# Predictions of a model fitted to DFT for known or invented materials (not first-principles results)

Formula  Space group  System  Functional  Remark  Result
monoclinic Pb2Bi2SnF16  Pm, No. 6  -  ML-G0W0 with spin-orbit coupling  -  predicted electronic band gap 4.77 eV
wolframite-type NbInO4(011) surface  -  -  ML-r2SCAN meta-GGA  -  E_surf 1.16 J m-2
triclinic LaTl2RbCl6  P-1, No. 2  -  ML-r2SCAN+U+rVV10  -  predicted electronic band gap 4.47 eV
triclinic Lu2SmNdO6  P-1, No. 2  -  ML-r2SCAN meta-GGA  -  shear modulus 67 GPa
trigonal Nb2O  P-31m, No. 162  -  ML-DFT (PBEsol)  -  shear modulus 113 GPa
ScB2  Cm  (023) surface  ML-r2SCAN meta-GGA  -  electron work function 3.68 eV
orthorhombic V9HgB16W(103) surface  Immm, No. 71  -  ML-r2SCAN meta-GGA  -  E_surf 2.16 J m-2
monoclinic Tl2Si4Te7S3  Cc, No. 9  carriers: holes  ML-HSE06 with spin-orbit coupling where it matters, averaged at 300 K, over all directions  -  average hole effective mass (HSE06) 1.59 m0
SrWMnP2  I-4m2  (100) surface  ML-r2SCAN meta-GGA  -  electron work function 3.61 eV
orthorhombic BeHgS2  Pna2_1, No. 33  carbon interstitial, at the allowed chemical potentials that minimize its formation energy  ML-r2SCAN with HSE06 band edges  further charges may be stable  defect formation energy with EF halfway between the VBM and CBM 3.83 eV
Hg·NH3  Aem2  -  ML-r2SCAN+rVV10  -  shear modulus 7.1 GPa
a-Zr0.63Ga0.21P0.16O1.975  -  -  ML-r2SCAN+rVV10  a learned potential made the glass  energy of formation ΔEf -3.17 eV atom⁻¹
Ti2NiGe4  Cmcm  -  ML-r2SCAN meta-GGA  -  electrical resistivity at 300 K 48 uOhm cm
Ga2O3  C2/m  Ir on Ga's site  ML-PBE0  further charges may be stable  (0/1-) charge transition level above the VBM 4.47 eV
Fe2AlSi  P21  (10-2) surface  ML-r2SCAN meta-GGA  -  electron work function 4.47 eV
orthorhombic ZnRh3Y3  Cmcm, No. 63  -  ML-r2SCAN meta-GGA  -  predicted electronic band gap 0.00 eV
cubic Au3PtAl2Ba6  Fm-3m, No. 225  -  ML-r2SCAN meta-GGA  -  electrical resistivity at 300 K 121 uOhm cm
Zn0.4375Cd0.3125Mg0.25S0.125Te0.875/AlAs0.125P0.875 on GaAs(001)  -  -  ML-HSE06 with spin–orbit coupling  this method failed a lab check  CBO (AlAs0.125P0.875 − Zn0.4375Cd0.3125Mg0.25S0.125Te0.875) -0.42 eV
monoclinic Nb3La4Sb7O24  P2_1/c, No. 14  -  ML-r2SCAN+rVV10  -  enthalpy of formation -2.55 eV atom⁻¹
tetragonal Ga2MgSiP4  I-42m, No. 121  temperature: 300  ML-r2SCAN+rVV10  -  average LTC at 300 K excluding isotope scattering, from r2SCAN Boltzmann transport calculations 33 W/m-K
a-Ta0.77Zn0.18La0.05O2.18  -  -  ML-r2SCAN meta-GGA  a learned potential made the glass  static relative permittivity 18.9
rhombohedral RbLuS2(10-14)/rhombohedral Al2O3(11-23) stack  -  -  ML-r2SCAN+rVV10 with HSE06 band edges  -  VBO (RbLuS2 − Al2O3) 2.23 eV
1L PtTe2 on a Ti(0001) electrode  -  -  ML-r2SCAN+rVV10  -  unrelaxed work of separation W_sep 2.27 J m-2
two-layer FeNi2Se3  -  -  ML-r2SCAN+rVV10  this method failed a lab check  separation energy per unit area 0.385 J m-2
Ca2InNbO6  Fm-3m  Nb on In's site  ML-r2SCAN with HSE06 band edges  further charges may be stable  (1+/0) charge transition level above the VBM 4.18 eV
SmPd5Au4  Cmmm  (131) surface  an ML model of the study of adsorption in HSE06 (starting from r2SCAN's structures)  -  HSE06 adsorption energy of CO -1.59 eV
tetragonal Cd2Sr4Se3S3  I-4m2, No. 119  -  ML-r2SCAN+rVV10, without spin-orbit coupling, over all directions  -  electron band mass 0.269 m0
amorphous Hf2Sm2O7/4H-SiC  -  -  ML-r2SCAN with hybrid band edges  a learned potential made the glass; this method failed a lab check; 4f levels left out  CBO (Hf2Sm2O7 − 4H-SiC) 0.39 eV
ThPu2O6  P-3m1  interstitial O, in the growth that favours it most  ML-r2SCAN with HSE06 band edges  further charges may be stable  defect formation energy with EF halfway between the VBM and CBM 1.94 eV
R-3m B6As(01-12) on Pnma Rb2ZnCl4(001)  -  -  ML-r2SCAN+rVV10 with HSE06 band edges  -  VBO (B6As − Rb2ZnCl4) 2.83 eV
Pm-3m YB6(111) on P-4m2 InGaSb2(112) [zincblende (110)]  -  -  ML-r2SCAN+rVV10 with HSE06 band edges  this method failed a lab check  electron Schottky barrier 0.00 eV
1L α-In2Se3 (octahedral In down) on a Cu(111) electrode  -  -  ML-r2SCAN+rVV10 with HSE06 band edges  this method failed a lab check  electron Schottky barrier -0.49 eV